The numbers that follow are not calculations or measurements: all are machine-learned estimates of what the specified method would give. Some random noise has been added.

ML-r2SCAN | La(111)/Hf-ended aluminium diboride-type HfB2(0001) with C at a coverage of 1.67 ML between film and substrate (remark: not checked against measurements) | relaxed separation work (lower of the values for leaving the impurity on the film or on the substrate) | about 3.6 J/m²
At the ML-r2SCAN+rVV10 level, the interfacial work of separation for RuAl(110) deposited over a sheet density of 9.4e14 S atoms per cm² on rock salt-type TiC(001) (remark: this method has passed no lab check, and failed one on pairs that react) is about 0.4 J/m².
The relaxed work of separation (cost per unit area of detaching the film, with the impurity on the more favourable face) obtained with ML-r2SCAN for an overlayer of Cu(001) on MnP-type NiSi(011) with 1.2e15 atoms/cm² of Zr at the buried interface (remark: not checked against measurements) is 3.07 J/m2.
Note on In(101) on MoSi-ended A15-type Mo3Si(001) with B at 12.6 atoms per nm² where the two meet (remark: not checked against measurements): relaxed work of separation (cost per unit area of detaching the film, with the impurity on the more favourable face) with ML-r2SCAN is 1.3 J/m².
Note on the TiN(001)/corundum-type Al2O3(0001) boundary decorated with 4.1e14 H atoms per square centimetre (remark: this method failed a lab check: a work of adhesion's change between two substrates): relaxed adhesion energy (work per area to split the interface, minimized over which surface keeps the impurity) with ML-r2SCAN+rVV10 is 0.50 J/m2.
